Within ML-r²SCAN, B2 TiTc is found to have a first-moment Debye temperature of 390 K.
ordered BaZn₂Ge₀.₅Si₁.₅ [R3m] was studied in ML-r²SCAN, where its first-moment Debye temperature equals 296 K.
tantalum trisulfide (TaS₃) [P-1] was studied in ML-r2SCAN+rVV10, where its first-moment Debye temperature equals 490 K.
Bi2 O6 Zn1 Zr1 [Pc] was studied in ML-r2SCAN+rVV10, where its first-moment Debye temperature equals 556 K.
Within ML-r²SCAN, O32 W1 Zr15 [I-42m] is found to have a first-moment Debye temperature of 709 K.
Within ML-r2SCAN+rVV10, Ba2OI2 [Ibam] is found to have a first-moment Debye temperature of 233 K.
As1 O4 P1 [P2₁/m] was studied in ML-r²SCAN, where its first-moment Debye temperature equals 925 K.
C3H9TlF3P [P21/m] was studied in ML-r2SCAN+rVV10, where its first-moment Debye temperature equals 2037 K.
Within ML-r2SCAN+U, manganese tellurite (MnTeO₃) [P-1] is found to have a first-moment Debye temperature of 605 K.
H6 Li2 Ni1 Pd1 [Fm-3m] was studied in ML-r²SCAN, where its first-moment Debye temperature equals 1335 K.
Cr5 Fe3 O21 Ra2 Sr7 [Cm] was studied in ML-r2SCAN+U, where its first-moment Debye temperature equals 591 K.
As1 Na1 Sr1 [P-62m] was studied in ML-r2SCAN+rVV10, where its first-moment Debye temperature equals 254 K.
Fe1 Mg1 O4 Sn1 [Imma] was studied in ML-r2SCAN+U, where its first-moment Debye temperature equals 691 K.
Within ML-r²SCAN, Ag7 Au1 S4 Se4 Sn2 [P-1] is found to have a first-moment Debye temperature of 254 K.
Ca1 Ir1 S6 Sr2 [I4/m] was studied in ML-r²SCAN, where its first-moment Debye temperature equals 362 K.
Be1 Hg3 S4 [I-42m] was studied in ML-r2SCAN+rVV10, where its first-moment Debye temperature equals 391 K.